Estimates, from a fitted model

For each compound: ML-estimated average atomic volume [Å³]; ML-estimated polycrystalline bulk modulus [GPa]; ML-estimated CTE [10⁻⁶/K]; ML-estimated total thermal conductivity [W/(m K)]
MgAg₂PbS₄ | 24.1, 48, 5.4, 0.9
K₂B₂O₃ | 15.37, 36, 22.5, 2.9
Yb2Fe2Al | 19.35, 69, 15.1, 4.6
AgAsH8C2N2Cl6 | 15.26, 11, 29.3, 0.72
Cd₂H₅C₂Se₂N₅O₈ | 12.31, 23, 22.5, 1.0
MgMnRh | 15.35, 110, 13.2, 27
Li₂Co(MoO₄)₂ | 11.83, 73, 15.6, 2.2
Rb₃Cd₂Br₄ | 36.8, 15, 32.8, 0.67
Mn₃Br₂H₂₆Zr₆S₆N₈ | 12.94, 36, 15.6, 2.1
K₆Ge₂Se₇ | 32.1, 17, 28.0, 0.9
Eu2MnGe2O7 | 15.13, 90, 8.1, 2.8
Bi1.8As0.2Rh | 23.5, 100, 11.8, 3.4
Nd₃CoInS₇ | 22.2, 61, 11.3, 1.1
EuAlS₄ | 22.4, 46, 11.3, 2.1
TiSi₄H₈Cl₂O₂ | 15.36, 12, 20.2, 2.6
Ba2CaP2 | 32.5, 36, 15.2, 1.3
Sr₅Mo₂O₇ | 15.23, 110, 12.0, 2.8
BaSi₂P₂H₇NO₆ | 11.65, 33, 17.4, 1.3
Na₂HfTe₀.₁₅Se₂.₈₅ | 24.3, 34, 22.2, 1.0
Pr₂Tm₄Ti₄SeO₁₆ | 13.02, 150, 8.8, 1.6
NaLiSbNiIO₄ | 15.97, 50, 19.3, 2.2
AuSeF | 19.50, 35, 21.5, 1.3
Al₆C₃P₂ (R3m) | 13.67, 130, 7.0, 12
Li2CoSeO4F3 | 11.55, 47, 21.2, 1.9